## Cmcm TiSi2(010) on P42/nmc HfO2(100)
ML-r²SCAN+rVV10 with HSE06 band edges results
remark: this method failed a lab check
electron barrier height: 1.7 eV

## In2CdAs2Se(10-10) surface in P3m1
ML-r²SCAN+rVV10 results
VBM depth below vacuum: 5.4 eV

## Mg4RbSb2As in P4/mmm
ML-r²SCAN+rVV10 results
valence-band hole effective mass: 0.7 m_0

## PtCa3As3Ge2 in P4mm
ML-HSE06 results
predicted band gap E_g: 0.0 eV

## KHSO4·H2O(010) surface in Cc, from the bulk band edges
ML-r2SCAN results
VBM depth below vacuum: 7.5 eV

## bilayer NaW2O2Br6
ML-r²SCAN+rVV10 results
remark: this method failed a lab check
ideal work of separation: 0.24 J/m²

## ML WSe2/Nb2CS2
ML-r²SCAN+rVV10 results
unrelaxed work of separation W_sep: 0.4 J/m²

## Nb4Ca2Sr6Se9O9 in P-3m1
ML-r2SCAN results
ε_s: 13

## BaPd2Ge2 in I4/mmm, neutral Ba vacancy, Ba-rich
ML-r2SCAN results
formation enthalpy: 3.7 eV

## CaBaS2 in P4/n
ML-r2SCAN results
isotopically pure average lattice thermal conductivity at room temperature (r2SCAN, BTE): 2.7 W/(m·K)

## a-Sn0.73Ga0.19In0.08O1.865
ML-r²SCAN+rVV10 results
remark: a learned potential made the glass
formation energy E_f: -1.8 eV per atom

## HfGeS4 in C2/m
ML-r2SCAN results
valence-band hole effective mass: 0.9 m_0

## AlCdSbS in R3m
ML-HSE06 with spin-orbit coupling where it matters, over all directions results
electron effective mass m*: 0.15 m_0

## bilayer HfNI
ML-r²SCAN+rVV10 results
remark: this method failed a lab check
ideal work of separation: 0.28 J/m²

## AlFeZr2C in I4mm
ML-r2SCAN results
predicted band gap E_g: 0.0 eV

## Al6Ta2Zr3Sr2O22 in P-1
ML-PBEsol+U results
remark: without LO-TO splitting
ω_max(Γ): 895 cm-1